Task: estimate the ML-r2SCAN+rVV10 result for single-layer GaTe in contact with Os(101̄0).
Answer: work of separation without relaxation 1.57 J m⁻²

Q: What does ML-r2SCAN+rVV10 give for monolayer Sb2Te3 on Bi(0001)?
A: The work of separation without relaxation is 0.34 J m⁻².

Task: estimate the ML-r2SCAN+rVV10 result for single-layer BiOI in contact with Re(101̄0).
Answer: work of separation without relaxation 0.81 J m⁻²

Task: estimate the ML-r2SCAN+rVV10 result for monolayer α-In2Se3 (octahedral In down) on IrTe2.
Answer: work of separation without relaxation 0.33 J m⁻²

Task: estimate the ML-r2SCAN+rVV10 result for single-layer arsenene in contact with Cu(110).
Answer: work of separation without relaxation 1.26 J m⁻²

Task: estimate the ML-r2SCAN+rVV10 result for single-layer HfS₂ in contact with As(011̄2).
Answer: work of separation without relaxation 0.34 J m⁻²

Task: estimate the ML-r2SCAN+rVV10 result for single-layer ZrS₃ in contact with Y(101̄0).
Answer: work of separation without relaxation 6.20 J m⁻²

Task: estimate the ML-r2SCAN+rVV10 result for single-layer GaSe in contact with PdTe₂.
Answer: work of separation without relaxation 0.25 J m⁻²